Machine-learning estimates, not calculations

surrogate r2SCAN+rVV10 predicts that CdCl<sub>2</sub>(0001)/GaF<sub>3</sub>(01-12) has a work of separation of 0.15 J/m².
surrogate r2SCAN+rVV10 gives LaRh<sub>2</sub>(100)/HfSi(110) a work of separation of 3.67 J/m².
surrogate r2SCAN+rVV10 gives P4/mmm FePt(101) on F-43m AlP(100) (remark: this method failed a lab check: work of separation) a work of separation of 2.12 J/m².
surrogate r2SCAN+rVV10 predicts that LiPb(01-12)/TbZn(110) has a work of separation of 1.77 J/m².
surrogate r2SCAN+rVV10 gives P4/mcc TaTe4(100) on P4/mmm MnPt(101) a work of separation of 1.28 J/m².
surrogate r2SCAN+rVV10 gives TbAs(100)/LaSF(001) (remark: this method failed a lab check: work of separation) a work of separation of 1.19 J/m².
surrogate r2SCAN+rVV10 gives RuO<sub>2</sub>(110)/Ag<sub>2</sub>F(10-10) a work of separation of 1.24 J/m².
surrogate r2SCAN+rVV10 gives Pr<sub>2</sub>O<sub>2</sub>Se(01-11)/SrTiN<sub>2</sub>(001) a work of separation of 0.87 J/m².
surrogate r2SCAN+rVV10 predicts that Hf<sub>3</sub>Al<sub>3</sub>C<sub>5</sub>(0001)/HfSe<sub>2</sub>(0001) (remark: this method failed a lab check: work of separation) has a work of separation of 1.33 J/m².
surrogate r2SCAN+rVV10 gives Nb<sub>6</sub>C<sub>5</sub>(11-1)/PbF<sub>4</sub>(001) (remark: this method failed a lab check: work of separation) a work of separation of 6.38 J/m².
surrogate r2SCAN+rVV10 gives ThCu<sub>2</sub>P<sub>2</sub>(10-11)/LaCuO<sub>2</sub>(01-12) a work of separation of 1.17 J/m².
surrogate r2SCAN+rVV10 predicts that In(101)/SnSe(111) [Cmcm] (remark: this method failed a lab check: work of separation) has a work of separation of 0.63 J/m².
surrogate r2SCAN+rVV10 gives SrGeTeO<sub>6</sub>(0001)/rhombohedral Ga<sub>2</sub>O<sub>3</sub>(0001) a work of separation of 1.08 J/m².
surrogate r2SCAN+rVV10 gives InTe(100)/Pd(100) a work of separation of 2.36 J/m².
surrogate r2SCAN+rVV10 gives tetragonal BaTiO<sub>3</sub>(110)/AlInP<sub>2</sub>(112) [zincblende (110)] a work of separation of 1.51 J/m².
surrogate r2SCAN+rVV10 predicts that PdSb<sub>2</sub>(100)/Ca<sub>2</sub>SnO<sub>4</sub>(101) (remark: this method failed a lab check: work of separation) has a work of separation of 0.8 J/m².
surrogate r2SCAN+rVV10 predicts that Re(0001) on Ni<sub>2</sub>B(101) (CuAl2 type) (remark: this method has passed no lab check, and failed one on pairs that react) has a work of separation of 5.17 J/m².
surrogate r2SCAN+rVV10 predicts that Pt(001) on TaB(111) (CrB type) (remark: this method has passed no lab check, and failed one on pairs that react) has a work of separation of 5.57 J/m².
surrogate r2SCAN+rVV10 predicts that cubic ZrO<sub>2</sub>(111)/PtAs<sub>2</sub>(100) has a work of separation of 0.55 J/m².
surrogate r2SCAN+rVV10 predicts that YB<sub>6</sub>(110)/Zr<sub>5</sub>Si<sub>3</sub>(10-10) has a work of separation of 4.47 J/m².
surrogate r2SCAN+rVV10 gives P4/mmm K2PdCl4(001) on R3m Ga3PO7(11-20) a work of separation of 0.74 J/m².
surrogate r2SCAN+rVV10 gives P6/mmm NbAu2(10-11) on P63/mmc Ti(10-10) a work of separation of 4.05 J/m².
surrogate r2SCAN+rVV10 gives SrHBr(001)/SrMg<sub>2</sub>As<sub>2</sub>(10-11) a work of separation of 0.33 J/m².
surrogate r2SCAN+rVV10 predicts that tetragonal YSi<sub>2</sub>(001)/YIr<sub>2</sub>(110) has a work of separation of 4.32 J/m².
surrogate r2SCAN+rVV10 predicts that Nb<sub>3</sub>Se<sub>4</sub>(10-10)/FeAl<sub>6</sub>(100) has a work of separation of 1.47 J/m².
surrogate r2SCAN+rVV10 gives SrMg(111)/Mo<sub>3</sub>Ge(111) a work of separation of 2.44 J/m².
surrogate r2SCAN+rVV10 gives I4/mmm Pt2Si(112) on Immm Nb3B4(001) a work of separation of 3.82 J/m².
surrogate r2SCAN+rVV10 gives TiC(100)/SiC(100) [F-43m] (remark: this method failed a lab check: work of separation) a work of separation of 3.88 J/m².
surrogate r2SCAN+rVV10 predicts that TiAl<sub>3</sub>(001)/Ag<sub>3</sub>Sn(001) has a work of separation of 2.29 J/m².
surrogate r2SCAN+rVV10 gives I-4 Ti3Ge(110) on Pmmn Ag3Sn(100) a work of separation of 2.23 J/m².
surrogate r2SCAN+rVV10 predicts that Cu(001) on Ti-terminated Ti<sub>5</sub>Si<sub>3</sub>(0001) (Mn5Si3 type) (remark: this method has passed no lab check, and failed one on pairs that react) has a work of separation of 3.61 J/m².
surrogate r2SCAN+rVV10 predicts that RuAl(110)/ZrTe(10-10) has a work of separation of 1.52 J/m².